post-aragonite barium carbonate, F on the O site | ML-r2SCAN with HSE06 band edges (remark: further charges may be stable) | transition level ε(0/-1) measured from the VBM 3.72 eV